Neural-network predictions for real and hypothetical materials.

We ran ML-HSE06 on S vacancy in BaSnSb2S6 in Cc (remark: further charges may be stable) and found that its acceptor ionization energy (0/−1) is 1.91 eV.

When Co on Li's site in Li6NBr3 in Ibca is calculated with ML-HSE06 (remark: further charges may be stable), the acceptor ionization energy (0/−1) is 3.49 eV.

When N on Se's site in BiAl2Se4 in P4/nnc is calculated with ML-HSE06 (remark: further charges may be stable), the acceptor ionization energy (0/−1) is 0.63 eV.

When Nb on W's site in WS2 in P63/mmc is calculated with ML-r²SCAN+rVV10 with HSE06 band edges (remark: further charges may be stable), the acceptor ionization energy (0/−1) is 0.09 eV.

We ran ML-r²SCAN with HSE06 band edges on a tellurium substitutional on arsenic in chalcopyrite BeGeAs<sub>2</sub> (remark: further charges may be stable) and found that its acceptor ionization energy (0/−1) is 1.41 eV.

We ran ML-HSE06 on Zn on Ga's site in KZnGaTe3 in Cm (remark: further charges may be stable) and found that its acceptor ionization energy (0/−1) is 0.09 eV.

We ran ML-HSE06 on a nickel substitutional on vanadium in Ag<sub>3</sub>VSe<sub>4</sub> in P-43m, No. 215 (remark: further charges may be stable) and found that its acceptor ionization energy (0/−1) is 0.37 eV.

When a lithium substitutional on calcium in Ca<sub>2</sub>MgO<sub>3</sub> in P-3m1, No. 164 is calculated with ML-r²SCAN with HSE06 band edges (remark: further charges may be stable), the acceptor ionization energy (0/−1) is 1.01 eV.

When Al on Si's site in SrSiO3 in C2/c is calculated with ML-r²SCAN with HSE06 band edges (remark: further charges may be stable), the acceptor ionization energy (0/−1) is 1.70 eV.

We ran ML-DD-RSH-CAM on a carbon substitutional on sulfur in PbTiS<sub>3</sub> in Pnma, No. 62 (remark: further charges may be stable) and found that its acceptor ionization energy (0/−1) is 0.37 eV.

When a lithium substitutional on calcium in monoclinic CaGa<sub>2</sub>O<sub>4</sub> is calculated with ML-DD-RSH-CAM (remark: further charges may be stable), the acceptor ionization energy (0/−1) is 2.61 eV.

We ran ML-DD-RSH-CAM on a nitrogen substitutional on tellurium in ordered AgIn<sub>0.5</sub>Al<sub>0.5</sub>Te<sub>2</sub> in I-4, No. 82 (remark: further charges may be stable) and found that its acceptor ionization energy (0/−1) is 0.03 eV.

When a palladium substitutional on titanium in Ca<sub>2</sub>TiO<sub>4</sub> in Pnma, No. 62 is calculated with ML-r²SCAN with HSE06 band edges (remark: further charges may be stable), the acceptor ionization energy (0/−1) is 3.22 eV.

We ran ML-r²SCAN with HSE06 band edges on a nitrogen vacancy in MgWN<sub>2</sub> in Pm, No. 6 (remark: further charges may be stable) and found that its acceptor ionization energy (0/−1) is 0.54 eV.

When a nitrogen substitutional on oxygen in Ca<sub>2</sub>Ge<sub>7</sub>O<sub>16</sub> in P-4b2, No. 117 is calculated with ML-r²SCAN with HSE06 band edges (remark: further charges may be stable), the acceptor ionization energy (0/−1) is 2.55 eV.

We ran ML-r²SCAN+rVV10 with HSE06 band edges on a nitrogen substitutional on oxygen in ordered Mg<sub>0.2</sub>Zn<sub>0.8</sub>O in I-4, No. 82 (remark: further charges may be stable) and found that its acceptor ionization energy (0/−1) is 1.94 eV.

When a sulfur vacancy in CsDySiS<sub>4</sub> in P2<sub>1</sub>2<sub>1</sub>2<sub>1</sub>, No. 19 is calculated with ML-r²SCAN with HSE06 band edges (remark: further charges may be stable; 4f levels left out), the acceptor ionization energy (0/−1) is 3.56 eV.

We ran ML-DD-RSH-CAM on an aluminum substitutional on magnesium in SrMg<sub>2</sub>S<sub>3</sub> in P-3m1, No. 164 (remark: further charges may be stable) and found that its acceptor ionization energy (0/−1) is 3.73 eV.

We ran ML-HSE06 on S on F's site in CdSnF6 in R-3 (remark: further charges may be stable) and found that its acceptor ionization energy (0/−1) is 4.98 eV.

We ran ML-HSE06 on a potassium substitutional on barium in alpha-BaCu<sub>2</sub>Se<sub>2</sub> (remark: further charges may be stable) and found that its acceptor ionization energy (0/−1) is 0.01 eV.

We ran ML-DD-RSH-CAM on beryllium on the strontium site in Ba<sub>2</sub>SrBeO<sub>4</sub> in P2<sub>1</sub>/m, No. 11 (remark: further charges may be stable) and found that its acceptor ionization energy (0/−1) is 5.04 eV.

We ran ML-DD-RSH-CAM on a nitrogen substitutional on sulfur in kiddcreekite Cu<sub>6</sub>SnWS<sub>8</sub> (remark: further charges may be stable) and found that its acceptor ionization energy (0/−1) is 1.09 eV.

We ran ML-HSE06 on Cr on Te's site in BaSc2Te4 in Pnma (remark: further charges may be stable) and found that its acceptor ionization energy (0/−1) is 0.59 eV.

When a magnesium substitutional on gallium in BaGa<sub>4</sub>O<sub>7</sub> in Pmn2<sub>1</sub>, No. 31 is calculated with ML-r²SCAN with HSE06 band edges (remark: further charges may be stable), the acceptor ionization energy (0/−1) is 1.27 eV.